ML-r2SCAN+rVV10 gives rhombohedral InAlAsP (112̄0) [#160] (from the bulk band edges) an ionization energy of 5.29 eV.

ML-r2SCAN+U gives triclinic Nb₂ZnSnGe₂S₁₂ [#2] a hole mass of 2.48 m_e.

ML-r2SCAN meta-GGA predicts that monoclinic Sc₃Hf₂ZrAs₆ [#12] has a bulk modulus of 109 GPa.

ML-r2SCAN meta-GGA gives NdSmCu4Pd2Au2 [I-4m2] a formation energy of -0.48 eV per atom.

ML-r2SCAN+U gives monoclinic V₄ZnNiO₈ [#7] a predicted band gap of 0.91 eV.

ML-r2SCAN with HSE06 band edges predicts that a molybdenum-on-calcium substitution in orthorhombic Ca₂Ge (in the growth regime where the defect forms most readily) (remark: further charges may be stable) has a formation energy with Fermi level in mid gap of 2.12 eV.

ML-r2SCAN+rVV10 with HSE06 band edges gives the TiCoSb(100)/Ge(100) heterojunction a valence offset (film less substrate) of -0.88 eV.

ML-r2SCAN meta-GGA predicts that an isolated Mn solute atom in fcc Pd has a heat of solution from its element of -1.64 eV.

ML-r2SCAN+rVV10 predicts that monoclinic CaY₂ZrTe₆ [#12] has a shear modulus of 19.0 GPa.

ML-HSE06 hybrid DFT predicts that tetragonal Cd₃Hg₉Ge₈Te₂₀ [#88] has a predicted band gap of 0.96 eV.

ML-r2SCAN meta-GGA gives orthorhombic Zn₂MnO₃ (110) [#26] a surface energy of 1.07 J/m².

ML-r2SCAN meta-GGA gives a film of NiSb₂ on GaN(0001̄) an interface energy of 1.59 J/m².

ML-r2SCAN+rVV10 with HSE06 band edges gives a potassium-on-barium substitution in trigonal Ba₂CaTe₃ [#164] (remark: further charges may be stable) a transition level above valence band (0/-1) of 0.15 eV.

ML-HSE06 hybrid DFT gives trigonal Al₆C₅ [#164] a predicted band gap of 0.87 eV.

ML-HSE06 with spin–orbit coupling gives a Zn₀.₅Cd₀.₅Se/Al₀.₁₈₇₅Ga₀.₈₁₂₅Sb heterostructure on a (001) GaSb substrate (remark: this method failed a lab check) a hole barrier from the first layer into the second of -1.28 eV.

ML-r2SCAN meta-GGA gives the LuPt/amorphous HfO₂ interface (remark: a learned potential made the glass; this method failed a lab check) an effective work function of 3.53 eV.